According to ML-r2SCAN meta-GGA, Ti3VCo12 (P4/mmm) has a reflectance (650 nm) of 64.7 %.
According to ML-r2SCAN meta-GGA, Zr3AgN (Cmcm) has a reflectance (650 nm) of 55.5 %.
According to ML-r2SCAN meta-GGA, Nb5Mo4Al (P4/mmm) has a reflectance (650 nm) of 62.8 %.
According to ML-r2SCAN+rVV10, Y4Ta3Zn2SbSe7 (Ima2) has a reflectance (650 nm) of 37.2 %.
According to ML-r2SCAN meta-GGA, YTi3As4 (P3m1) has a reflectance (650 nm) of 45.2 %.
According to ML-r2SCAN meta-GGA, AcPtPb (P-62m) has a reflectance (650 nm) of 56.5 %.
According to ML-r2SCAN meta-GGA, TaNb5W6 (Immm) has a reflectance (650 nm) of 57.9 %.
At the ML-r2SCAN meta-GGA level, La2CdRh3P4 (P-4m2) shows a reflectance (650 nm) of 42.1 %.
According to ML-r2SCAN meta-GGA, La2Pt4AgZn3 (P-4m2) has a reflectance (650 nm) of 57.3 %.
According to ML-r2SCAN+rVV10, CaNiSb2 (Cmcm) has a reflectance (650 nm) of 50.2 %.
At the ML-r2SCAN meta-GGA level, Hf4NbIn3 (P4/mmm) shows a reflectance (650 nm) of 54.8 %.
At the ML-r2SCAN meta-GGA level, HfNbAu (P4/nmm) shows a reflectance (650 nm) of 48.8 %.
According to ML-r2SCAN meta-GGA, CrAl3 (C2/m) has a reflectance (650 nm) of 58.0 %.
At the ML-r2SCAN meta-GGA level, BaRhSn3 (I4mm) shows a reflectance (650 nm) of 54.8 %.
At the ML-r2SCAN meta-GGA level, Hf4C3N (R-3m) shows a reflectance (650 nm) of 30.8 %.
At the ML-r2SCAN meta-GGA level, YAu2P2 (I4/mmm) shows a reflectance (650 nm) of 49.0 %.